Neural-network predictions for known or invented materials (not simulated directly)

With ML-HSE06 with spin–orbit coupling, we obtain for the interface of In0.375Ga0.625As0.4375P0.5625 with GaAsP (P fraction 0.6875), coherently strained to (001)-oriented InP (remark: this method failed a lab check) an Ev(In0.375Ga0.625As0.4375P0.5625) - Ev(GaAs0.3125P0.6875) of -0.12 eV. With ML-r2SCAN+rVV10 with HSE06 band edges, we obtain for a TiAl(101)/rock salt-structured BaO(110) stack a Schottky barrier to the conduction band of -0.06 eV. With ML-r2SCAN+U, we obtain for orthorhombic Cu17Mg7O24 in Pmm2, no. 25 an estimated bandgap of 1.10 eV. With ML-r2SCAN+rVV10, we obtain for a neutral vacant Ta site in tetragonal Ta2Ir2AlSb in I-42d, no. 122 (under tantalum-rich conditions) a ΔEf of 4.66 eV. Calculations on YP5O14 in Pnma with ML-r²SCAN yield a hole effective mass of 11.8 m0. Calculations on tetragonal CrCo5P in P4/mmm, no. 123 with ML-r²SCAN yield an incompressibility of 176 GPa. With ML-r2SCAN+rVV10 with HSE06 band edges, we obtain for monolayer BiOBr on ZrTe2 (remark: this method failed a lab check) a Schottky barrier to the conduction band of 0.13 eV. Calculations on monoclinic LiInGe2O6 in C2/c, no. 15 with ML-r2SCAN+rVV10 yield an effective mass of electrons of 0.37 m0. With ML-r²SCAN, we obtain for a-SiO2/a-HfO2 (oxide layer: 75% Ba + 25% Mo) (remark: a learned potential made the glass; this method failed a lab check; the HfO2 is largely crystalline) a ΔVt of -1.148 V. With ML-r²SCAN, we obtain for Ta4MnTl4CuSeO15 in P3m1 a free-carrier plasma frequency of 0.96 eV. Calculations on a native Bi interstitial in rhombohedral dibismuth tritelluride (Bi2Te3) in R-3m, no. 166 with ML-HSE (remark: further charges may be stable) yield a donor level (0/+) above Ev of 0.78 eV. Calculations on migration of the Ti vacancy in tetragonal BaTiNiP2 in I-4m2, no. 119 (ion charge: 2, path: the easiest) with ML-r2SCAN on a learned potential's paths yield an activation barrier for hopping of 1.94 eV.